Neural-network predictions for materials that may not exist (not calculations)

When a pair of Ga_Y and Y_Ga antisite defects in Y₉Mg₄Ga₃Cu₃ (No. 62) (charge: 0) is calculated with ML-r2SCAN, the antisite pair formation energy (nearby sites) is 1.81 eV.
When a pair of Mn_Rh and Rh_Mn antisite defects in Mn₄Rh₅Zn (No. 123) (charge: 0) is calculated with ML-r2SCAN, the antisite pair formation energy (nearby sites) is 0.77 eV.
We ran ML-r2SCAN on the V–Al exchange defect in Ta₃Al₈V (No. 8) (charge: 0) and found that its antisite pair formation energy (nearby sites) is 0.68 eV.
When a pair of Co_Ti and Ti_Co antisite defects in Ti₂V₂Co (No. 139) (charge: 0) is calculated with ML-r2SCAN, the antisite pair formation energy (nearby sites) is 1.25 eV.
When Pt and Ge on each other's sites in Sr2PtGe3 (Pmm2) (charge: 0) is calculated with ML-r2SCAN, the antisite pair formation energy (nearby sites) is 0.65 eV.
When a pair of Ge_Ru and Ru_Ge antisite defects in Ho₂Ru₃Ge₅ (No. 72) (charge: 0) is calculated with ML-r2SCAN, the antisite pair formation energy (nearby sites) is 2.44 eV.
When a pair of Ag_Ni and Ni_Ag antisite defects in SrCaNiAg₂Se₂O₂ (No. 10) (charge: 0) is calculated with ML-r2SCAN, the antisite pair formation energy (nearby sites) is 0.58 eV.
We ran ML-r²SCAN+U on Be and V on each other's sites in Be3V2O8 (Cmce) (charge: 0) and found that its antisite pair formation energy (nearby sites) is 2.70 eV.
We ran ML-r²SCAN+rVV10 on a pair of Bi_Ba and Ba_Bi antisite defects in BaBi₂O₄ (No. 12) (charge: 0) and found that its antisite pair formation energy (nearby sites) is 1.21 eV.
We ran ML-r2SCAN on a pair of Ge_As and As_Ge antisite defects in Y₆Ge₃As₂ (No. 166) (charge: 0) and found that its antisite pair formation energy (nearby sites) is 0.20 eV.
When a pair of Cu_Ta and Ta_Cu antisite defects in copper(II) tantalate (No. 2) (charge: 0) is calculated with ML-r2SCAN, the antisite pair formation energy (nearby sites) is 2.43 eV.
When a pair of Au_Mn and Mn_Au antisite defects in Au₃Mn (No. 64) (charge: 0) is calculated with ML-r2SCAN, the antisite pair formation energy (nearby sites) is 0.19 eV.
When a pair of Sn_La and La_Sn antisite defects in La₆Sn₃S₁₄ (No. 143) (charge: 0) is calculated with ML-r2SCAN, the antisite pair formation energy (nearby sites) is 1.03 eV.
When Ge and Pt on each other's sites in Ho3Sc2Ge6Mo10Pt6 (I4/mmm) (charge: 0) is calculated with ML-r2SCAN, the antisite pair formation energy (nearby sites) is 0.77 eV.
We ran ML-r2SCAN on a pair of Rh_Ge and Ge_Rh antisite defects in TeRh₂Ge₂ (No. 139) (charge: 0) and found that its antisite pair formation energy (nearby sites) is 2.51 eV.
When Pd and Pt on each other's sites in SrPdPt4 (P-6m2) (charge: 0) is calculated with ML-r2SCAN, the antisite pair formation energy (nearby sites) is 0.32 eV.
We ran ML-r2SCAN on C and N on each other's sites in ZnCN2 (R-3m) (charge: 0) and found that its antisite pair formation energy (nearby sites) is 2.41 eV.
We ran ML-r2SCAN on Ti and Sb on each other's sites in Ti6CSb (R-3) (charge: 0) and found that its antisite pair formation energy (nearby sites) is 2.05 eV.
When a pair of Ni_Ta and Ta_Ni antisite defects in nickel tantalate (No. 136) (charge: 0) is calculated with ML-r²SCAN+U, the antisite pair formation energy (nearby sites) is 0.88 eV.
When W and Pt on each other's sites in WPt3 (P2/m) (charge: 0) is calculated with ML-r²SCAN+rVV10, the antisite pair formation energy (nearby sites) is 1.22 eV.
When a pair of Pd_Mn and Mn_Pd antisite defects in HfMnPdAu (No. 47) (charge: 0) is calculated with ML-r2SCAN, the antisite pair formation energy (nearby sites) is 0.13 eV.
When a pair of Bi_Ca and Ca_Bi antisite defects in CaBiCdSe₃ (No. 11) (charge: 0) is calculated with ML-r²SCAN+rVV10, the antisite pair formation energy (nearby sites) is 0.02 eV.
When a pair of Bi_Zn and Zn_Bi antisite defects in La₃ZnBi₅ (No. 193) (charge: 0) is calculated with ML-r²SCAN+rVV10, the antisite pair formation energy (nearby sites) is 1.40 eV.
We ran ML-r2SCAN on a pair of S_Se and Se_S antisite defects in ordered YZn₃Se₃.₅S₁.₅ (No. 1) (charge: 0) and found that its antisite pair formation energy (nearby sites) is -0.19 eV.